Machine-learning estimates, not calculations

Pb(111)/PdSi(011) (MnP structure) interface
functional: ML-predicted r2SCAN+rVV10
remark: this method has passed no lab check, and failed one on pairs that react
work of separation: 1.39 J/m²

Nb4O5(100) on top of ZnSe(110)
functional: ML-predicted r2SCAN+rVV10
remark: this method failed a lab check: work of separation
work of separation: 1.78 J/m²

BaMoO4(112) on top of Bi2Al4O9(001)
functional: ML-predicted r2SCAN+rVV10
work of separation: 0.5 J/m²

Nb3Ge(100) on top of Gd2BiO2(001)
functional: ML-predicted r2SCAN+rVV10
work of separation: 2.95 J/m²

Cu(100) on top of SiO2(100) [I-42d]
functional: ML-predicted r2SCAN+rVV10
remark: this method failed a lab check: work of separation
work of separation: 1.75 J/m²

Nb(110)/AlPO4(10−12) (berlinite structure) interface
functional: ML-predicted r2SCAN+rVV10
remark: this method failed a lab check: a work of adhesion's change between two substrates
work of separation: 1.97 J/m²

InNbO4(110) on top of cubic CdS(110)
functional: ML-predicted r2SCAN+rVV10
work of separation: 0.56 J/m²

Sn(100) on top of PrCd(110)
functional: ML-predicted r2SCAN+rVV10
work of separation: 1.68 J/m²

Pm-3m AuZn(111) on P6/mmm YGa2(10-11)
functional: ML-predicted r2SCAN+rVV10
work of separation: 2.37 J/m²

Mo5Si3(110) on top of Ba2ZnBi2(010)
functional: ML-predicted r2SCAN+rVV10
remark: this method failed a lab check: work of separation
work of separation: 1.33 J/m²

Co2FeAl(110) on top of LiZnN(110)
functional: ML-predicted r2SCAN+rVV10
remark: this method failed a lab check: work of separation
work of separation: 2.16 J/m²

P4/mmm TaRu(101) on Fm-3m Rh(100)
functional: ML-predicted r2SCAN+rVV10
work of separation: 5.56 J/m²

HfH2(101) on top of RbLaO2(0001)
functional: ML-predicted r2SCAN+rVV10
remark: this method failed a lab check: work of separation
work of separation: 0.22 J/m²

PdTe2(0001) on top of BaZrO3(100)
functional: ML-predicted r2SCAN+rVV10
remark: this method failed a lab check: work of separation
work of separation: 0.49 J/m²

BaAgP(10-10) on top of AcOBr(001)
functional: ML-predicted r2SCAN+rVV10
work of separation: 0.35 J/m²

BaSrTi2O6(100) [perovskite (110)] on top of SiS2(010)
functional: ML-predicted r2SCAN+rVV10
work of separation: 0.31 J/m²

Ru2Si(010) on top of rhombohedral LaAlO3(10-14)
functional: ML-predicted r2SCAN+rVV10
remark: this method failed a lab check: work of separation
work of separation: 1.68 J/m²

MgBr2(0001) on top of Ca3GeO(110)
functional: ML-predicted r2SCAN+rVV10
work of separation: 0.39 J/m²

SrTiN2(001) on top of LaCuOS(001)
functional: ML-predicted r2SCAN+rVV10
work of separation: 2.18 J/m²

PrBr3(11-20) on top of AlTaO4(010)
functional: ML-predicted r2SCAN+rVV10
work of separation: 0.27 J/m²

PaAs(100) on top of trigonal La2O3(0001)
functional: ML-predicted r2SCAN+rVV10
remark: this method failed a lab check: work of separation
work of separation: 1.58 J/m²

HgCdTe2(112) [zincblende (110)] on top of Mg2Si(110)
functional: ML-predicted r2SCAN+rVV10
work of separation: 1.36 J/m²

NiGe(101) on top of Pd(110)
functional: ML-predicted r2SCAN+rVV10
work of separation: 3.91 J/m²

MgB4(101) on top of PrOI(001)
functional: ML-predicted r2SCAN+rVV10
work of separation: 0.38 J/m²